Estimates, from a fitted model

For each compound: ML-estimated direct band gap [eV]; ML-estimated thermal conductivity [W/(m K)]; ML-estimated band-gap energy [eV]; ML-estimated Debye temperature θ_D [K]; ML-estimated temperature of fusion [K]
C3LaN5: 4.68 4.72 4.4 377 1100